Machine-learning estimates, not calculations

[ML-predicted r²SCAN+rVV10] rhombohedral alumina(11-23) with an YMg(110) overlayer (remark: this method failed a lab check: work of separation): interface separation energy = 1.94 J/m2
[ML-predicted r²SCAN+rVV10] bismuth oxytelluride (101) with a niobium carbide (100) overlayer (remark: this method failed a lab check: work of separation): interface separation energy = 0.76 J/m2
[ML-predicted r²SCAN+rVV10] I4/mcm Ta2Si(101) on Pnma Co2Si(001): interface separation energy = 4.49 J/m2
[ML-predicted r²SCAN+rVV10] YGa2(10-11) with a Ru5Si3(010) overlayer: interface separation energy = 3.4 J/m2
[ML-predicted r²SCAN+rVV10] Cmc21 Ag2GeS3(110) on I41/amd LuVO4(100): interface separation energy = 0.6 J/m2
[ML-predicted r²SCAN+rVV10] platinum(111) bonded to zinc fluoride (110) (rutile type) (remark: this method failed a lab check: a work of adhesion's change between two substrates): work of interfacial separation per unit area = 0.64 J/m2
[ML-predicted r²SCAN+rVV10] SrSi6N8(100) with a Sr2Nb5O9(001) overlayer (remark: this method failed a lab check: work of separation): interface separation energy = 1.69 J/m2
[ML-predicted r²SCAN+rVV10] Mg(0001) on CoO-ended PtCoO2(01−11) (delafossite structure) (remark: this method has passed no lab check, and failed one on pairs that react): work of interfacial separation per unit area = 2.48 J/m2